| Formula | Symmetry | System | Method | Remark | Result |
|---|---|---|---|---|---|
| (110)-oriented B3 beryllium telluride surface | - | - | ML-r2SCAN meta-GGA | - | ionization potential 5.54 eV |
| P-3m1 Sb2Te(0001) on Pnma PdSi(111) | - | - | ML-r²SCAN+rVV10 | this method failed a lab check | separation work 1.19 J/m² |
| I41/amd In2S3(001) on P63/mmc MoSe2(0001) | - | - | ML-r²SCAN+rVV10 with HSE06 band edges | - | ΔE_v (In2S3 relative to MoSe2) -1.00 eV |
| non-crystalline Ga51Ge11S26Se12 | - | - | an ML model of a learned potential | - | mass per unit volume 4.22 g/cc |
| Ba5Ra6C2O15 | #93 | N_O | ML-HSE06 hybrid DFT | further charges may be stable | acceptor level (0/-) above E_v 1.94 eV |
| non-crystalline C92Ta8 (density 2.987 g/cm³) | - | - | ML-r²SCAN+rVV10 | a learned potential made the glass | Young's modulus 585 GPa |
| Ce3Gd3SiH6O14 | #2 | - | ML-HSE06 hybrid DFT | - | predicted bandgap 3.61 eV |
| YAsO4 | I41/amd | interstitial O | ML-HSE06 hybrid DFT | further charges may be stable | donor level (+/0) above E_v 1.33 eV |
| potassium vanadium trioxide | #221 | - | ML-B3LYP | - | high-frequency dielectric constant 6.14 |
| arsenic in hexagonal close-packed cobalt at 750 K | - | - | ML-r2SCAN meta-GGA | - | Gibbs energy of GB segregation -0.49 eV |
| Ba3Ru2O7 | #139 | Ru/Ba site exchange, charge: 0 | ML-r2SCAN meta-GGA | - | energy cost of swapping two nearby atoms 5.99 eV |
| Sc3Au2In2 | #65 | - | ML-GGA-PBEsol | - | E_f -0.65 eV atom⁻¹ |
| non-crystalline Ge11Sb12Te77 | - | - | ML-r²SCAN with HSE06's shift | a learned potential made the glass; this method failed a lab check | predicted Tauc-plot optical bandgap 0.53 eV |
| Hf3Ta gate on a-ZrO2 | - | - | ML-r2SCAN meta-GGA | a learned potential made the glass; this method failed a lab check | metal gate effective work function 3.71 eV |
| IrTe2/single-layer ZrNCl junction | - | - | ML-r²SCAN+rVV10 with HSE06 band edges | this method failed a lab check | n-type barrier height 0.45 eV |
| CsNiCr2O8 | #3 | - | ML-HSE06 hybrid DFT | - | high-frequency dielectric constant 3.88 |